Surrogate-model predictions

- tetragonal TiH2 (101) deposited on cubic NiAl (111): ML-r2SCAN+rVV10 separation work 2.71 J/m²
- tetragonal Zr9S2 (001) deposited on cubic PbSe (100): ML-r2SCAN+rVV10 (remark: this method failed a lab check: work of separation) separation work 2.65 J/m²
- cubic PdCu3 (100) deposited on fluorite-type NiSi2 (110): ML-r2SCAN+rVV10 separation work 3.19 J/m²
- hexagonal Ti (10-11) deposited on orthorhombic Ca2SnO4 (010): ML-r2SCAN+rVV10 (remark: this method failed a lab check: work of separation) separation work 4.97 J/m²
- Au (111) bonded to Ta2O5 (111): ML-r2SCAN+rVV10 (remark: this method failed a lab check: a work of adhesion's change between two substrates) ideal work of separation (W_sep) 0.5 J/m²
- Fm-3m ZrO2(110) on Ia-3 Tm2O3(110): ML-r2SCAN+rVV10 separation work 2.92 J/m²
- orthorhombic ZrSi (010) deposited on cubic CaO (100): ML-r2SCAN+rVV10 (remark: this method failed a lab check: work of separation) separation work 0.71 J/m²
- cubic PtSn2 (111) deposited on rhombohedral SrCN2 (01-12): ML-r2SCAN+rVV10 (remark: this method failed a lab check: work of separation) separation work 0.52 J/m²
- bcc V (110) deposited on tetragonal Mo3B2 (100): ML-r2SCAN+rVV10 separation work 5.41 J/m²
- hcp Os (10-10) deposited on rhombohedral MoB2 (01-12): ML-r2SCAN+rVV10 separation work 4.42 J/m²
- Al3Sc (111) bonded to BeO (10−10): ML-r2SCAN+rVV10 (remark: this method failed a lab check: a work of adhesion's change between two substrates) ideal work of separation (W_sep) 0.63 J/m²
- orthorhombic Ba3P4 (010) deposited on tetragonal MgF2 (110): ML-r2SCAN+rVV10 separation work 0.56 J/m²
- cubic Laves phase YNi2 (111) deposited on γ′-Cu3Al (100): ML-r2SCAN+rVV10 separation work 3.15 J/m²
- Al3Sc (111) bonded to TiB (210): ML-r2SCAN+rVV10 (remark: this method has passed no lab check, and failed one on pairs that react) ideal work of separation (W_sep) 3.42 J/m²
- hexagonal Mg (10-10) deposited on rhombohedral Al2O3 (01-12): ML-r2SCAN+rVV10 (remark: this method failed a lab check: work of separation) separation work 0.97 J/m²
- Pnma CaSnO3(001) on Fm-3m ThO2(110): ML-r2SCAN+rVV10 separation work 1.48 J/m²
- cubic BaMoO3 (111) deposited on cubic YPt3 (100): ML-r2SCAN+rVV10 separation work 3.85 J/m²
- Fd-3m ZrW2(110) on P212121 BaSiO3(001): ML-r2SCAN+rVV10 (remark: this method failed a lab check: work of separation) separation work 1.2 J/m²
- I41md TaP(001) on F-43m GaN(100): ML-r2SCAN+rVV10 (remark: this method failed a lab check: work of separation) separation work 6.18 J/m²
- fcc Pt (111) deposited on trigonal SnS2 (0001): ML-r2SCAN+rVV10 (remark: this method failed a lab check: work of separation) separation work 1.13 J/m²
- P213 PtAl(100) on I4/mmm Hf3Te2(001): ML-r2SCAN+rVV10 separation work 0.71 J/m²
- CuZn (110) bonded to SrVO3 (110): ML-r2SCAN+rVV10 (remark: this method has passed no lab check, and failed one on pairs that react) ideal work of separation (W_sep) 0.91 J/m²
- tetragonal CoGa3 (111) deposited on cubic MgPd (111): ML-r2SCAN+rVV10 separation work 2.93 J/m²
- rutile IrO2 (100) deposited on cubic KCl (100): ML-r2SCAN+rVV10 (remark: this method failed a lab check: work of separation) separation work 0.54 J/m²
- cubic SrHg (100) deposited on tetragonal Hf5Te4 (110): ML-r2SCAN+rVV10 separation work 1.12 J/m²
- tetragonal TiAl (001) deposited on tetragonal Ca4As2O (001): ML-r2SCAN+rVV10 (remark: this method failed a lab check: work of separation) separation work 1.41 J/m²
- C15 LuIr2 (100) deposited on orthorhombic LaAsTe (001): ML-r2SCAN+rVV10 (remark: this method failed a lab check: work of separation) separation work 1.98 J/m²
- L12 NbRh3 (111) deposited on hexagonal Nb5N6 (0001): ML-r2SCAN+rVV10 separation work 2.95 J/m²
- L21 Co2FeAl (100) deposited on tetragonal ZrS (001): ML-r2SCAN+rVV10 separation work 2.08 J/m²
- rhombohedral Ni3C (01-12) deposited on α-Ta (110): ML-r2SCAN+rVV10 separation work 4.91 J/m²
- CaCu5-type YCo5 (10-10) deposited on orthorhombic CrB (010): ML-r2SCAN+rVV10 separation work 4.67 J/m²
- cubic AgBr (110) deposited on rhombohedral NaErS2 (10-14): ML-r2SCAN+rVV10 separation work 0.71 J/m²